Predictions of a model fitted to DFT for materials that may not exist

[ML-r²SCAN] Nb4Zn2IrN (space group P-3m1): SOC-corrected cohesive energy = 5.53 eV per atom
[ML-r²SCAN] Pt2SbAs (space group P3m1): SOC-corrected cohesive energy = 4.21 eV per atom
[ML-r²SCAN] CaRhPdP2 (space group C2/m): SOC-corrected cohesive energy = 4.58 eV per atom
[ML-r²SCAN] SrMgGa6 (space group Amm2, No. 38): SOC-corrected cohesive energy = 2.76 eV per atom
[ML-r²SCAN] CaMgAgZn (space group F-43m): SOC-corrected cohesive energy = 2.24 eV per atom
[ML-r²SCAN] Sr2BiPtO6 (space group P21/c, No. 14): SOC-corrected cohesive energy = 4.55 eV per atom
[ML-r²SCAN] NbRu2Cu (space group P4/mmm, No. 123): SOC-corrected cohesive energy = 5.74 eV per atom
[ML-r²SCAN] Ca4Y8Ga21Ag3 (space group P6/mmm, No. 191): SOC-corrected cohesive energy = 3.65 eV per atom
[ML-r²SCAN] ZrWCu (space group P321, No. 150): SOC-corrected cohesive energy = 5.78 eV per atom
[ML-r²SCAN+rVV10] Li2TbYTe4 (space group P2/m, No. 10): SOC-corrected cohesive energy = 4.11 eV per atom
[ML-r²SCAN] Y2Ag3GaAl4 (space group P-4m2, No. 115): SOC-corrected cohesive energy = 3.82 eV per atom
[ML-r²SCAN] Ti2ScN3 (space group P-3m1, No. 164): SOC-corrected cohesive energy = 6.65 eV per atom
[ML-r²SCAN] Rh4NiSn (space group F-43m): SOC-corrected cohesive energy = 4.84 eV per atom
[ML-r²SCAN] Ca2Ni4PdIn3 (space group P-4m2, No. 115): SOC-corrected cohesive energy = 3.60 eV per atom
[ML-r²SCAN] MoIr2Zn2 (space group Cmmm, No. 65): SOC-corrected cohesive energy = 4.48 eV per atom
[ML-r²SCAN+rVV10] Ga4HgPbI12 (space group Cmcm, No. 63): SOC-corrected cohesive energy = 2.10 eV per atom